Surrogate-model predictions

- cubic LaPb$_3$(110) deposited on hexagonal TaS$_2$(0001): ML-r²SCAN+rVV10 ideal work of separation (W$_{sep}$) 1.4 J m⁻²
- P6/mmm TiB2(10-11) on Fddd TiSi2(010): ML-r²SCAN+rVV10 ideal work of separation (W$_{sep}$) 3 J m⁻²
- orthorhombic Pt$_3$Ge$_2$(100) deposited on olivine-type Ca$_2$GeO$_4$(100): ML-r²SCAN+rVV10 (remark: this method failed a lab check: work of separation) ideal work of separation (W$_{sep}$) 0.9 J m⁻²
- hexagonal HfB$_2$(10$\bar{1}$1) deposited on orthorhombic Mg$_2$SiO$_4$(100): ML-r²SCAN+rVV10 (remark: this method failed a lab check: work of separation) ideal work of separation (W$_{sep}$) 1.3 J m⁻²
- hexagonal Hf$_2$S(0001) deposited on tetragonal Nb$_4$O$_5$(201): ML-r²SCAN+rVV10 ideal work of separation (W$_{sep}$) 3.6 J m⁻²
- cubic LaPd$_3$(100) deposited on tetragonal MgSiAs$_2$(001): ML-r²SCAN+rVV10 (remark: this method failed a lab check: work of separation) ideal work of separation (W$_{sep}$) 2.7 J m⁻²
- cubic LaZn(110) deposited on cubic AgBr(100): ML-r²SCAN+rVV10 (remark: this method failed a lab check: work of separation) ideal work of separation (W$_{sep}$) 1.7 J m⁻²
- rhombohedral SrSn$_2$As$_2$(0001) deposited on tetragonal ZrSiSe(001): ML-r²SCAN+rVV10 ideal work of separation (W$_{sep}$) 0.4 J m⁻²
- cubic FeRh(100) deposited on spinel ZnRh$_2$O$_4$(100): ML-r²SCAN+rVV10 (remark: this method failed a lab check: work of separation) ideal work of separation (W$_{sep}$) 4.6 J m⁻²
- I-42d CuGaSe2(103) on Pnnm OsP2(010): ML-r²SCAN+rVV10 ideal work of separation (W$_{sep}$) 1.3 J m⁻²
- cubic SnF$_3$(100) deposited on tetragonal MgSiAs$_2$(001): ML-r²SCAN+rVV10 ideal work of separation (W$_{sep}$) 1.8 J m⁻²
- TaN(10$\bar{1}$0) (P$\bar{6}$m2) deposited on CsCl-type LiTl(100): ML-r²SCAN+rVV10 ideal work of separation (W$_{sep}$) 1.7 J m⁻²